# Learned estimates of DFT results (not simulated directly)

formula; space group; case; method; remark; result
Lu(SeO3)F; P21/m; substitutional nitrogen on the oxygen site (N_O), at the chemical potential limit most favorable to the defect; ML-r2SCAN with HSE06 band edges; further charges may be stable; defect formation energy E^f for a mid-gap Fermi level 3.97 eV
GdYAg2Se4; Cmm2; (110) face; ML-r2SCAN+rVV10; -; IP 5.39 eV
orthorhombic InPO4(112) on cubic InP(110); -; -; ML-r2SCAN+rVV10 with HSE06 band edges; -; valence band offset of the film with respect to the substrate -2.59 eV
Ba6AsSe3S2; C2/m; -; ML-r2SCAN+rVV10; -; compression modulus 39.8 GPa
Ca16InGa3N4; P4/mmm; (111) face; ML-r2SCAN; -; work function φ 2.95 eV
Sc3MoC3; Cmcm; pair of Sc_Mo and Mo_Sc antisite defects, charge: 0; ML-r2SCAN; -; total energy change on exchanging the positions of two nearby atoms 2.00 eV
EuAlF5; Immm; -; ML-r2SCAN; -; valence-band hole effective mass 35 m_0
SrBaAl2O5; P21/c; V on O's site; ML-DD-RSH-CAM; further charges may be stable; trap level E_t − E_v (0/1-) 5.56 eV
PbFCl-type BaHBr(001)/tetragonal AgAlS2(101) junction; -; -; ML-r2SCAN+rVV10; this method failed a lab check; separation work 0.36 J/m2
hexagonal Ti(0001)/trigonal Ag2BaS2(0001) junction; -; -; ML-r2SCAN+rVV10; this method failed a lab check; separation work 2.48 J/m2
CaMo(PO4)2; C2/m; -; ML-r2SCAN+U; without LO-TO splitting; highest optical phonon frequency at Γ 1201 cm⁻¹
TbAs3S6; P21/m; -; ML-r2SCAN+rVV10; -; E_f -0.68 eV atom⁻¹